* rhombohedral MoS2 (0001) grown on hexagonal AlAs (0001)A: ML-r²SCAN+rVV10 with HSE06 band edges valence-band offset (MoS2 minus AlAs) -0.40 eV
* cubic LiCl (100) grown on orthorhombic TaVO5 (100): ML-r²SCAN+rVV10 with HSE06 band edges valence-band offset (LiCl minus TaVO5) 1.40 eV
* tetragonal Ba2CaWO6 (001) grown on PbFCl-type CaHBr (001): ML-r²SCAN+rVV10 with HSE06 band edges valence-band offset (Ba2CaWO6 minus CaHBr) 1.12 eV
* rhombohedral MoS2 (0001) grown on rhombohedral KSmS2 (10-14): ML-r²SCAN+rVV10 with HSE06 band edges (remark: 4f levels left out) valence-band offset (MoS2 minus KSmS2) -0.03 eV
* R-3m Ba3Nb2O8(01-15) on P63/mmc MoSe2(0001), fit 2: ML-r²SCAN+rVV10 with HSE06 band edges valence-band offset (Ba3Nb2O8 minus MoSe2) -2.13 eV
* benitoite-type BaTiSi3O9 (0001) grown on cubic Si (111), coincidence cell 3: ML-r²SCAN+rVV10 with HSE06 band edges valence-band offset (BaTiSi3O9 minus Si) -3.02 eV
* P-3m1 MgI2(01-11) on C2/c Ta2O5(100): ML-r²SCAN+rVV10 with HSE06 band edges valence-band offset (MgI2 minus Ta2O5) 2.79 eV
* P4/nmm LaOCl(001) on P-3m1 Hf2N2S(0001): ML-r²SCAN+rVV10 with HSE06 band edges valence-band offset (LaOCl minus Hf2N2S) -2.27 eV